Ca4Nb4O11 [No. 6] by ML-DFT-r2SCAN => second-order elastic constant C44 84.3 GPa